Properties predicted by machine learning (not simulated directly)

ML-r²SCAN run on NaErO2 (R-3m) finished: average electron effective mass = 0.5 m_0
ML-HSE06 run on AlAs4In3 (P-43m), Mg at the In position (remark: further charges may be stable) finished: (0/-1) CTL above the VBM = 0.0 eV
ML-PBEsol run on AgBa2Ge5Li4Sn2(010) surface (P2_1/m) finished: surface energy γ = 0.7 J/m2
ML-LDA run on ScPbSnGe (Cmcm), (081) surface finished: work function φ = 4.2 eV